{"compound": "CaYPtGe3", "space_group": "Fmmm", "method": "ML-r2SCAN meta-GGA", "bulk modulus [GPa]": 85}
{"compound": "(Y,Hg)Ox-inserted amorphous SiO2/HfO2 (inserted cations: 75% Y, 25% Hg)", "method": "ML-r2SCAN meta-GGA", "remark": "a learned potential made the glass; this method failed a lab check; the HfO2 is largely crystalline", "threshold shift [V]": -0.673}
{"compound": "Ca4In3Ga3Co4Ag2Au4", "space_group": "P4/mmm", "method": "ML-r2SCAN meta-GGA", "formation energy [eV/atom]": -0.35}
{"compound": "YZn3As3", "space_group": "Ama2", "system": "neutral Zn vacancy, Zn-rich", "method": "ML-r2SCAN+rVV10", "formation energy [eV]": 0.97}